Provenance: each value below was estimated by a machine-learned model emulating the named method, and none was calculated or measured. Some random noise has been added.

As for an extra Nb atom between lattice sites placed at the TiB₂-on-Si(111) interface (remark: an idealized interface), the segregation energy with ML-predicted r²SCAN comes out at -2.0 eV.
The ML-predicted r²SCAN data give the best-site segregation energy (interface minus semiconductor interior) for Sc₃Si₅ on Si(100) with Te on a host lattice site at the interface (remark: an idealized interface) as -2.62 eV.
For the solute segregation energy (energy with the dopant at its preferred interface site less that with it in the semiconductor) for one Zn atom in an interstitial position in the interfacial region of Al₂Hf₂O₇/Si(100) (remark: an idealized interface; a learned potential made the glass), the ML-predicted r²SCAN value is about -1.3 eV.
The minimum segregation energy (interface minus semiconductor interior, at the most favourable site) obtained with ML-predicted r²SCAN for the Al₂O₃/Si₃Ge(001) interface with the Al_Si substitutional defect (remark: an idealized interface; a learned potential made the glass) is -1.4 eV.
When the F_i defect at the buried interface of K-covered Si(100) (remark: an idealized interface) is treated with ML-predicted r²SCAN, the best-site segregation energy (interface minus semiconductor interior) is -3.73 eV.
The ML-predicted r²SCAN value of the minimum segregation energy (interface minus semiconductor interior, at the most favourable site) for one Ga atom in place of a host Si atom at the interface of SiGe(100) with an overlayer of Ni₃Si (remark: an idealized interface) is -0.5 eV.
The ML-predicted r²SCAN number for the segregation energy of the Pt interstitial at the junction of Yb₃Si₅ and Ge(100) (remark: an idealized interface) is about -1.87 eV.
Applied to an extra Mo atom between lattice sites placed at the Re-on-Si(100) interface (remark: an idealized interface), ML-predicted r²SCAN gives the solute segregation energy (energy with the dopant at its preferred interface site less that with it in the semiconductor) as about -2.1 eV.
For the interface segregation energy (lowest-energy interface site minus semiconductor bulk site) of the Nb₃Sn/Si(100) heterointerface hosting the Ge_Si substitutional defect (remark: an idealized interface), ML-predicted r²SCAN yields 0.1 eV.
Within ML-predicted r²SCAN, the interface segregation energy (lowest-energy interface site minus semiconductor bulk site) for the Y/Si(111) interface with one S atom in an interstitial position (remark: an idealized interface) comes to -7.6 eV.
We consider the Os/SiGe(100) heterointerface hosting the As_Si substitutional defect (remark: an idealized interface), for which the ML-predicted r²SCAN dopant segregation energy (positive if the dopant prefers the semiconductor interior to every interface site) is about -1.1 eV.
In this work, the energy of segregation (dopant at the optimal interface site minus dopant in the semiconductor) for Mo at an interstitial site at the Si₃Ge(001) face beneath a layer of Al₀.₅Ca₀.₅O₀.₉₁N₀.₂₃ (remark: an idealized interface; a learned potential made the glass) at the ML-predicted r²SCAN level is -0.52 eV.
ML-predicted r²SCAN predicts the segregation energy (negative when the best interface site is more stable than a site inside the semiconductor) for one vanadium atom in an interstitial position at the buried interface of ZrGe₂-covered SiGe(100) (remark: an idealized interface) to be -2.5 eV.
Estimated segregation energy (negative when the best interface site is more stable than a site inside the semiconductor) for LaSe on Si(111) with interstitial Ti at the interface (remark: an idealized interface) (ML-predicted r²SCAN): -0.8 eV.
If ML-predicted r²SCAN is used for a substitutional C atom at the interface of SiGe(110) with an overlayer of Pd (fcc) (remark: an idealized interface), the resulting interface segregation energy (lowest-energy interface site minus semiconductor bulk site) is about -0.73 eV.
In the ML-predicted r²SCAN description of the Zn/Si(100) heterointerface hosting Nb at an interstitial site (remark: an idealized interface), the interfacial dopant segregation energy is -1.0 eV.
Going by ML-predicted r²SCAN, the interface segregation energy (referenced to the dopant inside the semiconductor, negative if the best interface site attracts it) for Mg at a site normally held by Si at the interface between PtGe₂ and Si(100) (remark: an idealized interface) should be about -3.27 eV.
ML-predicted r²SCAN predicts the dopant segregation energy (positive if the dopant prefers the semiconductor interior to every interface site) for one N atom in an interstitial position at the interface of Y₅Si₃ on Ge(100) (remark: an idealized interface) to be about -4.7 eV.
